| Crystal | Space group | Case | Theory | Remark | Result |
|---|---|---|---|---|---|
| YTaO4(010) (M′-fergusonite type)–Ni(111) interface | - | - | ML-r2SCAN+rVV10 with HSE06 band edges | - | electron barrier 1.24 eV |
| NaBi3O4Cl2 | No. 38 | - | ML-HSE | - | estimated band gap 3.49 eV |
| Y | No. 194 | dilute limit of Sn doping | ML-r²SCAN | - | heat of solution from its element -1.70 eV |
| Sr2NF | No. 227 | point defect S_N | ML-HSE | further charges may be stable | transition level above valence band (+1/0) 2.37 eV |
| BaZrMoN4 | P21/m | - | ML-r²SCAN | - | hole mass 1.73 m_e |
| MgTi4N5 (magnesium titanium nitride) | No. 87 | - | ML-r2SCAN, quasi-harmonic to first order | - | mean linear thermal expansion at 300 K by r2SCAN 7.6 10⁻⁶/K |
| Zr2MoB6 (zirconium molybdenum boride) | No. 194 | - | ML-r²SCAN | - | estimated band gap 0.00 eV |
| TaN-terminated TaN(0001) (ε-TaN structure)–Nb(110) interface | - | - | ML-r2SCAN+rVV10 | this method failed a lab check | work of separation 4.47 J/m² |
| TiWO2(PO4)2 | No. 4 | - | ML-r2SCAN+U | - | bulk modulus 63 GPa |
| HfSi2(101) (C49 type)–RuAl(110) interface | - | - | ML-r2SCAN+rVV10 | this method failed a lab check | work of separation 3.75 J/m² |
| Pnma Sb2Se3(100) on P3221 SiO2(10-10) | - | - | ML-r2SCAN+rVV10 with HSE06 band edges | - | valence offset (film less substrate) 3.44 eV |
| antiperovskite Ti3AlN(110) on a chalcopyrite CuBS2(110) substrate | - | - | ML-r2SCAN+rVV10 with HSE06 band edges | this method failed a lab check | electron barrier 1.25 eV |
| SrAl2In3Au11 intermetallic | No. 119 | In–Au exchange defect, charge: 0 | ML-r²SCAN | - | energy to exchange two nearby atoms 0.37 eV |
| Ru2SnIn intermetallic | No. 31 | - | ML-r2SCAN+rVV10 | - | shear modulus 74 GPa |
| SmDy3Ti4O14 (samarium dysprosium titanium oxide) | No. 56 | - | ML-r²SCAN | - | formation energy -3.67 eV/atom |
| a-SiO2 with an Ir3Ag metal gate | - | - | ML-r²SCAN | a learned potential made the glass; this method failed a lab check | effective work function 4.17 eV |
| K7RbSi4Se12 | No. 4 | - | ML-r2SCAN and r2SCAN+rVV10 | - | static dielectric constant 7.4 |
| Zr | No. 194 | dilute limit of Ag doping | ML-r²SCAN | - | heat of solution from its element 0.29 eV |
| Ca12Zr15Si4B2Pd15 | P4/m | (101) surface | ML-r²SCAN | - | work function 3.18 eV |
| rhombohedral Sb(01-15) on monoclinic ZrTe3(001) | - | - | ML-r2SCAN+rVV10 | this method failed a lab check | work of separation 0.34 J/m² |
| a-Si-Se-Te (36 at.% Se and 18 at.% Te, balance Si) | - | - | ML-r²SCAN | a learned potential made the glass | static dielectric constant 8.4 |
| CuAgAu | C2/m | - | ML-r²SCAN | - | bulk modulus 133 GPa |
| a-Se-As-Ge-Te-Sb (23 at.% As, 19 at.% Ge, 13 at.% Te and 7 at.% Sb, balance Se) | - | - | ML-r2SCAN+D3 | a learned potential made the glass | formation energy -0.05 eV/atom |
| amorphous Hf26Si74 | - | - | ML-r2SCAN+rVV10 | a learned potential made the glass | density 7.32 g/cm³ |
| YMgO2F | No. 160 | - | ML-HSE | - | estimated band gap 5.75 eV |
| cubic Sr3SnO(110) on a cubic CuI(110) substrate | - | - | ML-r2SCAN+rVV10 with HSE06 band edges | this method failed a lab check | electron barrier 0.93 eV |
| Y2Ta4FeNi2Rh | No. 119 | - | ML-r²SCAN | - | bulk modulus 148 GPa |
| Nb2Te2Se | C2/m | Nb and Se on each other's sites, charge: 0 | ML-r²SCAN | - | energy to exchange two nearby atoms 4.78 eV |
| ZrPd4P2 (zirconium palladium phosphide) | No. 136 | - | ML-r²SCAN | - | mean linear thermal expansion at 300 K 11.9 ppm/K |
| a-Al2O3 with a SbW metal gate, interfacial oxygen 4.5 nm⁻² | - | - | ML-r²SCAN | a learned potential made the glass | unrelaxed work of separation 1.41 J/m² |
| Ir6GeP2 | No. 12 | - | ML-r2SCAN+rVV10 | - | plasma frequency 3.90 eV |
| MgGeO3 | C2/m | (100) surface, from the bulk band edges | ML-HSE | - | ionization potential 8.11 eV |